Surrogate-model predictions

ML-predicted r²SCAN+rVV10 gives the Al(001)–ZrC(001) interface (remark: this method has passed no lab check, and failed one on pairs that react) a work of separation (WoS) of 2.21 J m-2.
ML-predicted r²SCAN+rVV10 gives hexagonal PtSn(10-10) on a cubic CdTe(110) substrate (remark: this method failed a lab check: work of separation) a work of interfacial separation of 0.74 J m-2.
ML-predicted r²SCAN+rVV10 gives TiSi2(010) [Fddd] on a chalcopyrite CuBS2(103) substrate (remark: this method failed a lab check: work of separation) a work of interfacial separation of 1.59 J m-2.
ML-predicted r²SCAN+rVV10 predicts that P-3m1 PdTe2(0001) on Fm-3m Co2MnGe(111) has a work of interfacial separation of 2.71 J m-2.